Estimates for ideal, clean interfaces

We ran ML-estimated r2SCAN+rVV10 on PdSi(011) on WC(10-10) and found that its work of separation is 2.5 J/m².

When Cu2SnTe3(010) on Pb2OClF(111) is calculated with ML-estimated r2SCAN+rVV10 (remark: this method failed a lab check: work of separation), the work of separation is 0.4 J/m².

We ran ML-estimated r2SCAN+rVV10 on Ti5Si3(10-10) on NbTe2(20-1) and found that its work of separation is 2.1 J/m².

When PrB6(111) on ZrNi3(0001) is calculated with ML-estimated r2SCAN+rVV10, the work of separation is 2.9 J/m².

When TiW(110) [bcc (110)] on β-Co(111) is calculated with ML-estimated r2SCAN+rVV10, the work of separation is 5.3 J/m².

We ran ML-estimated r2SCAN+rVV10 on Pm-3m TbMg(111) on P63/mmc Re(0001) and found that its work of separation is 3.2 J/m².

We ran ML-estimated r2SCAN+rVV10 on TiS2(0001) on hexagonal Si3N4(11-20) and found that its work of separation is 0.9 J/m².

We ran ML-estimated r2SCAN+rVV10 on Rh(111) on Au(110) and found that its work of separation is 2.9 J/m².

When TiAl3(112) on SrSb2O6(10-12) is calculated with ML-estimated r2SCAN+rVV10 (remark: this method failed a lab check: work of separation), the work of separation is 2.2 J/m².

When the interface between Ni(111) and ZrC(001) is calculated with ML-estimated r2SCAN+rVV10 (remark: this method has passed no lab check, and failed one on pairs that react), the work of separation is 3.1 J/m².

When NbC(100) on GaS(0001) is calculated with ML-estimated r2SCAN+rVV10 (remark: this method failed a lab check: work of separation), the work of separation is 0.6 J/m².

When MgB2(10-11) on WP2(021) is calculated with ML-estimated r2SCAN+rVV10, the work of separation is 1.8 J/m².